Calculated results with some random noise added

approximate hybrid DFT (HSE06) predicts that W on Hf's site next to Y on Zr's site in HfZrO4 (Pc) (an ordered alloy) has an ε(1-/0) − E$_{v}$ of 3.99 eV.
approximate hybrid DFT (HSE06) predicts that the C-C pair (C$_\text{O}$–C$_\text{O}$) in monoclinic hafnia (remark: a level of C_O–C_O may be missing) has an ε(4-/2-) − E$_{v}$ of 4.76 eV.
approximate hybrid DFT (HSE06) gives the B-Mg pair (B$_\text{Ga}$–Mg$_\text{Ga}$) in alpha-gallium nitride an ε(1-/0) − E$_{v}$ of 0.31 eV.
approximate hybrid DFT (HSE06) predicts that the Ge-vacancy pair (Ge$_\text{C}$–V$_\text{C}$) in carbon (C) (Fd$\bar{3}$m) has an ε(1-/0) − E$_{v}$ of 1.73 eV.
approximate hybrid DFT (HSE06) gives Ta on Zr's site next to interstitial H in monoclinic ZrO2 (P21/c) an ε(0/2+) − E$_{v}$ of 4 eV.
approximate hybrid DFT (HSE06) predicts that the Al-Hf pair (Al$_\text{La}$–Hf$_\text{La}$) in hexagonal lanthana (remark: the host may rearrange around Al_La–Hf_La(+2)) has an ε(1+/2+) − E$_{v}$ of 0.77 eV.
approximate hybrid DFT (HSE06) gives the Ga-N pair (Ga$_\text{Ge}$–N$_\text{O}$) in argutite (germania) (remark: Ga_Ge–N_O(+3) has rearranged away from the named sites) an ε(1-/3+) − E$_{v}$ of 1.82 eV.
approximate hybrid DFT (HSE06) gives the Al-vacancy pair (Al$_\text{Si}$–V$_\text{O}$) in zircon-type hafnium silicate an ε(0/1+) − E$_{v}$ of 3.8 eV.